Estimated by a model fitted to DFT

When a N_{S}-In_{Mo} pair in 2H-moly disulfide is calculated with surrogate HSE06, the binding energy E_b for Fermi level in the middle of the gap (isolated defects minus complex) is -0.3 eV.
When a Te_{O}-Ba_{Al} pair in alpha-aluminum(III) oxide is calculated with ML-estimated HSE06, the binding energy E_b for Ba_{Al}^• + Te_{O}^••• -> (Ba_{Al}-Te_{O})^•••• (isolated defects minus complex) is 3.08 eV.
When a Fe_{i}-Y_{Hf} pair in monoclinic hafnium(IV) oxide (space group P21/c, #14) is calculated with surrogate HSE06, the binding energy E_b for Y_{Hf}′ + Fe_{i}^•••• -> (Y_{Hf}-Fe_{i})^••• (isolated defects minus complex) is 1.21 eV.
When an O_{i}-Mg_{Ga} pair in GaN (gallium mononitride) is calculated with ML-HSE06, the binding energy E_b for neutral defects (isolated defects minus complex) is 1.47 eV.
We ran ML-predicted HSE06 on an O_{i}-v_{Zn} pair in ZnO (zinc monoxide) and found that its binding energy E_b for v_{Zn}′′ + O_{i}^× -> (v_{Zn}-O_{i})′′ (isolated defects minus complex) is 0.61 eV.
When a P_{Si}-Ga_{C} pair in 3C-carborundum (space group F-43m, #216) is calculated with ML-predicted HSE06, the binding energy E_b for Ga_{C}′ + P_{Si}^• -> (Ga_{C}-P_{Si})^× (isolated defects minus complex) is 1.26 eV.
When a Li_{i}-Si_{O} pair in InGaZnO4 (indium gallium zinc oxide) (space group P2/m, #10) (ordered alloy phase) is calculated with surrogate HSE06, the binding energy E_b for neutral defects (isolated defects minus complex) is 1.19 eV.
We ran surrogate HSE06 on a Se_{N}-Cd_{Si} pair in beta-trisilicon tetranitride and found that its binding energy E_b for neutral defects (isolated defects minus complex) is 5.39 eV.
When an O_{i}-Li_{i} pair in cubic diamond (carbon) is calculated with ML-predicted HSE06, the binding energy E_b for Li_{i}^• + O_{i}^× -> (Li_{i}-O_{i})^• (isolated defects minus complex) is 1.48 eV.
When a Si_{Ga}-In_{Ga} pair in GaAs (gallium monoarsenide) is calculated with ML-HSE06, the binding energy E_b for neutral defects (isolated defects minus complex) is 0.02 eV.
When a Nb_{B}-Cl_{N} pair in BN (boron nitride) (space group F-43m, #216) is calculated with ML-predicted HSE06, the binding energy E_b for Fermi level at the valence band maximum (isolated defects minus complex) is -2.19 eV.
We ran surrogate HSE06 on a H_{i}-Au_{Si} pair in zinc-blende Si0.5Ge0.5 (ordered alloy phase) and found that its binding energy E_b for Fermi level at the valence band maximum (isolated defects minus complex) is 0.52 eV.